These calculated values have been blurred a little, so none is exact

compound  symmetry  system  method  remark  result
β-silicon nitride  P63/m  V_N-Si_N pair  approximate DFT-HSE06  -  binding energy E_b (positive if bound) for Si_N (q = +1) + V_N (q = -1) -> (Si_N-V_N) (q = 0) 2.51 eV
beta-Ga2O3  C2/m  S on O's site next to interstitial O  approximate DFT-HSE06  S_O–O_i(+2) has rearranged away from the named sites  binding energy E_b (positive if bound) for S_O (q = +2) + O_i (q = 0) -> (S_O-O_i) (q = +2) 2.58 eV
4H-SiC  P63mc  Cl on C's site next to Sc on Si's site  approximate DFT-HSE06  -  (2+/+) thermodynamic transition level above the valence band edge 1.73 eV
InGaZnO4  P2/m  Al on Zn's site next to interstitial O, an ordered alloy  approximate DFT-HSE06  -  binding energy E_b (positive if bound) for Al_Zn (q = +1) + O_i (q = 0) -> (Al_Zn-O_i) (q = +1) -0.44 eV
m-zirconia  -  O_i-Cl_O pair  approximate DFT-HSE06  -  (+/−) thermodynamic transition level below the conduction band edge 2.92 eV
HZO  Pc  Si_Hf-Mg_Hf pair, an ordered alloy  approximate DFT-HSE06  the host may rearrange around Mg_Hf–Si_Hf(+1); a lower state of Mg_Hf–Si_Hf(+1) may be missing; the host may rearrange around Mg_Hf–Si_Hf(0)  (+/0) thermodynamic transition level above the valence band edge 1.02 eV
cubic diamond (carbon)  -  Be_C-As_C pair  approximate DFT-HSE06  -  binding energy E_b (positive if bound) for As_C (q = +1) + Be_C (q = 0) -> (As_C-Be_C) (q = +1) 2.39 eV
tungsten disulfide  P63/mmc  vacancy-assisted diffusion of substitutional N on S sites, bulk 2H, singly negative  approximate DFT-HSE06  -  migration energy in the (0 0 1) plane 3.78 eV
titanium dioxide  P42/mnm  Ar interstitial migration, rutile, net charge 0  approximate DFT-r2SCAN  In r2SCAN a form with the displaced host atom further from the guest, or the host further rearranged, lies up to 0.3 eV below the lowest compact form  ΔE_m ([0 0 1] direction) 0.86 eV
wurtzite GaN  P63mc  vacancy of Ga next to interstitial H  approximate DFT-HSE06  -  (0/−) thermodynamic transition level above the valence band edge 1.29 eV
alpha-calcium fluoride  -  H_i-V_F pair  approximate DFT-HSE06  -  binding energy E_b (positive if bound) for Fermi level at the host's own trapped hole's level -0.27 eV
zinc-blende GaAs  F-43m  As on Ga's site next to Sn on Ga's site  approximate DFT-HSE06  -  (3+/2+) thermodynamic transition level above the valence band edge 0.55 eV
BN  F-43m  Ga migration by the vacancy mechanism, zinc-blende, on B's site, paired with a vacancy of B, charge -3  approximate DFT-r2SCAN  -  migration barrier for 3D diffusion 3.29 eV
bixbyite yttrium oxide  -  O_i-O_i pair  approximate DFT-HSE06  -  binding energy E_b (positive if bound) for neutral defects 0 eV
hexagonal lanthanum oxide  -  N_O-Ge_La pair  approximate DFT-HSE06  Ge_La–N_O(+6) may not be converged; Ge_La–N_O(+5) may not be converged  (6+/5+) thermodynamic transition level above the valence band edge 1.38 eV
bixbyite In2O3  Ia-3  F on O's site next to Mg on In's site  approximate DFT-HSE06  -  binding energy E_b (positive if bound) for neutral defects 2.89 eV
baddeleyite-type hafnium oxide  -  Ti_Hf-Ca_Hf pair  approximate DFT-HSE06  -  (2−/3−) thermodynamic transition level above the valence band edge 4.59 eV
aluminum nitride  -  Zn_Al-Ti_Al pair  approximate DFT-HSE06  at or just beyond a band edge in HSE06  (−/2−) thermodynamic transition level above the valence band edge 5.28 eV
theta-alumina  C2/m  Si_Al-N_O pair  approximate DFT-HSE06  -  binding energy E_b (positive if bound) for N_O (q = -1) + Si_Al (q = +1) -> (N_O-Si_Al) (q = 0) 1.06 eV
rutile tin dioxide  -  V_Sn-F_O pair  approximate DFT-HSE06  F_O–v_Sn(+2) can rearrange into a lower defect; the host may rearrange around F_O–v_Sn(+2); a lower state of F_O–v_Sn(+2) may be missing; the host may rearrange around F_O–v_Sn(+1); F_O–v_Sn can rearrange into a lower defect  (2+/+) thermodynamic transition level above the valence band edge 1.28 eV
AlAs  F-43m  Sc migration by the vacancy mechanism, zinc-blende, on Al's site, paired with a vacancy of Al, charge -3  approximate DFT-r2SCAN  -  migration barrier for 3D diffusion 1.57 eV
cubic boron arsenide  -  Si_B-C_As pair  approximate DFT-HSE06  -  binding energy E_b (positive if bound) for E_F at the VBM 1.57 eV
zincblende SiGe  F-43m  F_i-As_Si pair, an ordered alloy  approximate DFT-HSE06  As_Si–F_i(+2) can rearrange into a lower defect; F_i(+1) can rearrange into a lower defect; F_i can rearrange into a lower defect  binding energy E_b (positive if bound) for As_Si (q = +1) + F_i (q = +1) -> (As_Si-F_i) (q = +2) -0.64 eV
Au  Fm-3m  Ag migration by the vacancy mechanism, fcc, on Au's site, paired with a vacancy of Au  approximate DFT-r2SCAN  -  migration barrier for 3D diffusion 0.46 eV